YRbSe2 (R-3m), temperature: 300 K by ML-r²SCAN+rVV10 → isotope-pure lattice thermal conductivity (LTC) 4 W/(m·K)
TiSn3Ca4N8 (R-3m), temperature: 300 K by ML-r2SCAN → isotope-pure lattice thermal conductivity (LTC) 6 W/(m·K)
Sr2MgIn2N4 (C2/c), temperature: 300 by ML-r2SCAN → r2SCAN-BTE orientationally averaged lattice thermal conductivity at 300 K in the isotopically pure limit 2.8 W/(m·K)
Zn2SiS2 (Imm2) by ML-r2SCAN → r2SCAN-BTE orientationally averaged lattice thermal conductivity at 300 K in the isotopically pure limit 15 W/(m·K)
Gd2BaK2O5 (R3m), temperature: 300 K by ML-r2SCAN → isotope-pure lattice thermal conductivity (LTC) 4 W/(m·K)
Cs3K3Ca6Bi2P8 (P212121), at 300 K by ML-r²SCAN+rVV10 → isotope-pure lattice thermal conductivity (LTC) 0.7 W/(m·K)
Ga2K2Sb2O7 (P-3), temperature: 300 by ML-r2SCAN → r2SCAN-BTE orientationally averaged lattice thermal conductivity at 300 K in the isotopically pure limit 1.7 W/(m·K)
Ru2ZnO6 (P321), temperature: 300 K by ML-r2SCAN → isotope-pure lattice thermal conductivity (LTC) 12 W/(m·K)
Ti2CaSrN4 (P4mm), temperature: 300 K by ML-r2SCAN → isotope-pure lattice thermal conductivity (LTC) 6 W/(m·K)
TiO (P21/c), temperature: 300 K by ML-r2SCAN → isotope-pure lattice thermal conductivity (LTC) 29 W/(m·K)
Rb2Te (Pnma), at 300 K by ML-r²SCAN+rVV10 → isotope-pure lattice thermal conductivity (LTC) 0.4 W/(m·K)
orthorhombic La(CO3)(OH) (P212121), temperature: 300 K by ML-r2SCAN → isotope-pure lattice thermal conductivity (LTC) 1.8 W/(m·K)
Zr2Hg6O7 (C2/m), temperature: 300 K by ML-r2SCAN → isotope-pure lattice thermal conductivity (LTC) 2.4 W/(m·K)
FeSiTe (P213), temperature: 300 K by ML-r2SCAN → isotope-pure lattice thermal conductivity (LTC) 12 W/(m·K)
GaInCaO4 (P4122) by ML-r²SCAN+rVV10 → r2SCAN-BTE orientationally averaged lattice thermal conductivity at 300 K in the isotopically pure limit 11 W/(m·K)
Ba2PCl (R-3m), temperature: 300 K by ML-r²SCAN+rVV10 → isotope-pure lattice thermal conductivity (LTC) 2.5 W/(m·K)
MgAg2GeO4 (I-42m), temperature: 300 K by ML-r²SCAN+rVV10 → isotope-pure lattice thermal conductivity (LTC) 1.2 W/(m·K)
AlBiSe (P21/m), temperature: 300 K by ML-r²SCAN+rVV10 → isotope-pure lattice thermal conductivity (LTC) 3 W/(m·K)
MgKSb (P4/nmm), temperature: 300 K by ML-r²SCAN+rVV10 → isotope-pure lattice thermal conductivity (LTC) 4 W/(m·K)
K3SnSe3 (C2/c) by ML-r²SCAN+rVV10 → r2SCAN-BTE orientationally averaged lattice thermal conductivity at 300 K in the isotopically pure limit 0.5 W/(m·K)
YSeCl (Fdd2) by ML-r²SCAN+rVV10 → r2SCAN-BTE orientationally averaged lattice thermal conductivity at 300 K in the isotopically pure limit 2.1 W/(m·K)
La2TeS2 (I-42d) by ML-r²SCAN+rVV10 → r2SCAN-BTE orientationally averaged lattice thermal conductivity at 300 K in the isotopically pure limit 2.5 W/(m·K)
NaYW2O8 (I-4), at 300 K by ML-r2SCAN → isotope-pure lattice thermal conductivity (LTC) 2.5 W/(m·K)
Cd4Zn5Se4S5 (P1) by ML-r2SCAN → r2SCAN-BTE orientationally averaged lattice thermal conductivity at 300 K in the isotopically pure limit 7 W/(m·K)
Cu2Na2TeO6 (C2/m), temperature: 300 K by ML-r2SCAN → isotope-pure lattice thermal conductivity (LTC) 7 W/(m·K)
Mg4Sr6P5N15 (P-1), temperature: 300 K by ML-r2SCAN → isotope-pure lattice thermal conductivity (LTC) 3.0 W/(m·K)
K4Cd3ZnGa4Te12 (C2/c), temperature: 300 by ML-r2SCAN → r2SCAN-BTE orientationally averaged lattice thermal conductivity at 300 K in the isotopically pure limit 0.4 W/(m·K)
GaP2 (P43212), temperature: 300 K by ML-r2SCAN → isotope-pure lattice thermal conductivity (LTC) 24 W/(m·K)
CdAlLuCaCl10 (P3) by ML-r2SCAN → r2SCAN-BTE orientationally averaged lattice thermal conductivity at 300 K in the isotopically pure limit 0.6 W/(m·K)
Cu2Nb2TiSmKS9 (P21/c), temperature: 300 K by ML-r2SCAN → isotope-pure lattice thermal conductivity (LTC) 1.3 W/(m·K)
ZnCa2H6 (Fm-3m), temperature: 300 K by ML-r2SCAN → isotope-pure lattice thermal conductivity (LTC) 7 W/(m·K)
Be3Ca2SrGe3O12 (P63), temperature: 300 K by ML-r²SCAN+U → isotope-pure lattice thermal conductivity (LTC) 2.6 W/(m·K)